These calculated values have been blurred a little, so none is exact

Crystal	Symmetry	Case	Method	Remark	Result
alpha-CaF2	-	vacant Ca site directly beside the V_Ca defect	approximate HSE06	the host may rearrange around v_Ca–v_Ca(0); the host may rearrange around v_Ca–v_Ca(-1)	0/-1 charge-state transition energy above the VBM 1.92 eV
diamond	-	magnesium replacing a carbon atom next to phosphorus substituting for carbon	approximate HSE06	-	transition level for +1/0 relative to the VBM 2 eV
monoclinic ZrO2	-	complex of germanium at a zirconium site and a Ge_Zr substitution	approximate HSE06	-	0/-2 charge-state transition energy above the VBM 3.9 eV
zinc-blende GaAs	F-43m	Si on the As sublattice next to the Be-on-Ga substitution	approximate HSE06	-	ε(-1/-2) − E_V 0.56 eV
HfSiO4	I41/amd	Ti on Hf's site next to a vacancy of Hf	approximate HSE06	Ti_Hf–v_Hf(-4) may not be converged	location of ε(-2/-4) above the valence band edge 2.51 eV
beta-Ga2O3	C2/m	Li on Ga's site next to Ti on Ga's site	approximate HSE06	-	+2/+1 ionization level above the VBM 0.63 eV
m-HfO2	-	S on O's site	approximate HSE06	-	transition level above valence band (+2/0) 2.27 eV
InGaZnO4	P2/m	Al on Zn's site next to interstitial H, an ordered alloy	approximate HSE06	at or just beyond a band edge in HSE06	ε(+2/0) − E_V 3.16 eV
4H-SiC	-	single F interstitial paired with interstitial C at nearest-neighbour distance	approximate HSE06	-	ε(-2/-3) − E_V 3.37 eV
HfZrO4	Pc	titanium on the hafnium site beside gallium replacing a hafnium atom, an ordered alloy	approximate HSE06	the host may rearrange around Ga_Hf–Ti_Hf(+1)	transition level above valence band (+1/0) 0.46 eV
rutile SnO2	-	N on O's site next to Sb on Sn's site	approximate HSE06	N_O–Sb_Sn(+6) may not be converged; the host may rearrange around N_O–Sb_Sn(+6)	transition level above valence band (+6/+1) 0.32 eV
cubic Sc2O3	-	F on O's site next to Mg on Sc's site	approximate HSE06	a level of F_O–Mg_Sc(-2) may be missing	energy of the 0/-2 transition above the valence band top 5.77 eV
α-quartz SiO2	P3221	P-on-Si substitution and one S atom in place of a host O atom side by side	approximate HSE06	-	transition level above valence band (+1/-1) 5.57 eV
beta-Si3N4	-	O on N's site next to P on Si's site	approximate HSE06	-	thermodynamic charge transition level (0/-2) from the valence band 4.54 eV
zinc-blende GaP	F-43m	V_Ga vacancy	approximate HSE06	v_Ga can rearrange into a lower defect	-2/-3 level relative to the VBM 1.24 eV
wurtzite GaN	P63mc	Li on Ga's site	approximate HSE06	-	energy of the 0/-1 transition above the valence band top 0.84 eV
bulk 2H-WS2	-	hydrogen atom at an interstitial site	approximate HSE06	-	position of the 0/-1 level above the VBM 1.1 eV
zircon (ZrSiO4)	-	one H atom in an interstitial position in the first coordination shell of a single Si vacancy	approximate HSE06	the host may rearrange around v_Si–H_i(0)	0/-3 ionization level above the VBM 2.54 eV
quartz-type GeO2	-	empty Ge lattice site adjacent to Hf on the Ge sublattice	approximate HSE06	the host may rearrange around Hf_Ge–v_Ge(+1)	+1/0 level relative to the VBM 0.98 eV
bixbyite Y2O3	-	substitutional germanium on the yttrium sublattice next to a silicon atom occupying an yttrium site	approximate HSE06	the host may rearrange around Ge_Y–Si_Y(+4)	transition level for +4/+3 relative to the VBM 0.14 eV
w-AlN	-	nearest-neighbor pair of an extra, interstitial N atom and S in place of one N atom	approximate HSE06	the host may rearrange around S_N–N_i(-2)	0/-2 level, VBM-referenced 4.59 eV